Surrogate-model predictions

Compound  Functional  Remark  Work of separation [J/m²]
Hf (0001) on top of V-terminated SrVO3 (001)  estimated r2SCAN+rVV10  this method has passed no lab check, and failed one on pairs that react  3.56